- ordered GaSb0.25As0.75 [P-43m, no. 215], (1 0 0) surface plane, from the bulk band edges: ML-r2SCAN+rVV10 ionisation energy 4.84 eV
- LaRbTe3Zn [C2/m, no. 12], (3 1 0) surface plane, from the bulk band edges: ML-hybrid DFT (HSE06) ionisation energy 5.04 eV
- ordered ZnTe0.25Se0.75 [Imm2, no. 44], (1 1 0) surface plane, from the bulk band edges: ML-hybrid DFT (HSE06) ionisation energy 5.91 eV
- HfN2Zn [Pna21, no. 33], (1 0 0) surface plane, from the bulk band edges: ML-hybrid DFT (HSE06) ionisation energy 5.26 eV